Estimates, from a fitted model

The ML-estimated atomic volume of Rb6ThB9As3O26 is 14.74 Å³.